The following values are all machine-learning estimates of the named functional's results, rather than calculations or measurements. Some random noise has been added.

The surrogate r2SCAN value of the best-site segregation energy for ZrGe2 on Ge(111) with C occupying one Ge site at the interface (remark: an idealized interface) is -0.30 eV.
This section concerns a single Co interstitial in the interfacial region of CoSi2/Ge(110) (remark: an idealized interface), whose bulk-to-interface transfer energy (dopant energy at the best interface site minus that in the semiconductor) in surrogate r2SCAN is -2.8 eV.
Property: solute segregation energy (energy with the dopant at its preferred interface site less that with it in the semiconductor); system: substitutional Ga at the interface of Si(110) with an overlayer of Os (hcp) (remark: an idealized interface); surrogate r2SCAN value: -0.8 eV.
The surrogate r2SCAN number for the segregation energy of the N interstitial at the buried interface of Pt2Sn3 (relaxed from COD 1522860)-covered Si(001) (remark: an idealized interface) is -2.1 eV.
The surrogate r2SCAN data give the segregation energy for a single Te atom replacing Si at the junction of Rh2Si and Si(111) (remark: an idealized interface) as -1.7 eV.
Q: What is the surrogate r2SCAN segregation energy (final minus initial energy as the dopant leaves the semiconductor interior for the best interface site) for amorphous Dy2O3 on SiGe(001) with an extra Ru atom between lattice sites at the interface (remark: an idealized interface; a learned potential made the glass)? A: -0.1 eV.
For interstitial Pd at the Si(111) face beneath a layer of Zn (hcp) (remark: an idealized interface), the surrogate r2SCAN interfacial segregation energy is -2.1 eV.
Entry for an interstitial Pt atom at the plane of contact between SrSi (relaxed from COD 1538529) and Si(110) (remark: an idealized interface): surrogate r2SCAN segregation energy (minimum dopant energy over interface sites minus its energy within the semiconductor) = -3.1 eV.
